Zr5FeN2 (P2/m) | ML-DFT (r2SCAN) | cohesive energy: 6.36 eV/atom
CsPbSbCl6 (P312) | ML-r2SCAN+rVV10 | cohesive energy: 3.03 eV/atom
FeTi2O4 (C2/c) | ML-DFT (r2SCAN) | cohesive energy: 6.26 eV/atom
La2MnZrS6 (P21/c) | ML-DFT (r2SCAN) | cohesive energy: 5.50 eV/atom
La6Ti3Mn4Ir2Rh12 (C2/m) | ML-DFT (r2SCAN) | cohesive energy: 5.56 eV/atom
O8H20N6S2 (Cc) | ML-r2SCAN+rVV10 | cohesive energy: 3.69 eV/atom
Sr4Mg3InSi2B16 (Pm) | ML-r2SCAN+rVV10 | cohesive energy: 5.24 eV/atom
Ag5Tc4Co2 (Cmcm) | ML-DFT (r2SCAN) | cohesive energy: 4.20 eV/atom
CaEu2O4 (Imma) | ML-r2SCAN+rVV10 | cohesive energy: 5.87 eV/atom
VSBr (I-4m2) | ML-DFT (r2SCAN) | cohesive energy: 4.19 eV/atom
CaAsVO6 (C2/c) | ML-DFT (r2SCAN) | cohesive energy: 5.31 eV/atom
PbIn2S4 (Cmcm) | ML-r2SCAN+rVV10 | cohesive energy: 3.62 eV/atom
Ba2In4O2SeS4Cl2 (P-1) | ML-r2SCAN+rVV10 | cohesive energy: 4.23 eV/atom
Zn3La6SiAs4Se8 (I-4) | ML-DFT (r2SCAN) | cohesive energy: 4.56 eV/atom
Ta2TiN (P63/mmc) | ML-DFT (r2SCAN) | cohesive energy: 7.16 eV/atom
Ge15H10BrFO2 (Cc) | ML-r2SCAN+rVV10 | cohesive energy: 3.49 eV/atom
AlCr6In8Si2B2 (P4/n) | ML-DFT (r2SCAN) | cohesive energy: 3.41 eV/atom
AuInS2 (R-3m) | ML-DFT (r2SCAN) | cohesive energy: 3.43 eV/atom
LaSr2NpO8 (P2/m) | ML-DFT (r2SCAN) | cohesive energy: 5.91 eV/atom
MnTaSe4 (C2/m) | ML-r2SCAN+rVV10 | cohesive energy: 4.55 eV/atom
MoB2S4 (P4/mcc) | ML-r2SCAN+rVV10 | cohesive energy: 5.02 eV/atom
Se4Bi2As (C2/m) | ML-r2SCAN+rVV10 | cohesive energy: 2.92 eV/atom
NiCdMg2Sb (I4mm) | ML-r2SCAN+rVV10 | cohesive energy: 2.75 eV/atom
ZnZrV2Se2 (P63/mmc) | ML-DFT (r2SCAN) | cohesive energy: 4.36 eV/atom